ML estimates for materials that may not exist

cubic Ti3AlN(110) deposited on monoclinic InTaO4(010) | ML-r2SCAN+rVV10 with HSE06 band edges (remark: this method failed a lab check) | φBn: 1.0 eV
ZnSiSb2 (P21/m) | ML-r2SCAN+rVV10 | predicted band gap: 0.0 eV
Zn3Sn (R-3m) | ML-r2SCAN meta-GGA | rigidity modulus: 18 GPa
Cu24Ge7Se (Imm2), (100)-oriented surface | ML-RPBE | S adsorption energy (RPBE): -1.0 eV
RhSi–c-BN(001) interface | ML-r2SCAN meta-GGA | energy per unit interface area: 4.2 J m-2
cubic ZnS(100)/tetragonal ZrSiO4(100) stack | ML-r2SCAN+rVV10 with HSE06 band edges | ΔEv (film relative to the substrate): 3.2 eV
RbHg5I11 homobilayer | ML-r2SCAN+rVV10 (remark: this method failed a lab check) | W_sep: 0.26 J m-2
Na3Sn2ClF6 (R-3c), Cr replacing Sn | ML-r2SCAN with HSE06 band edges (remark: further charges may be stable) | (1−/0) thermodynamic transition level above the valence band edge: 3.6 eV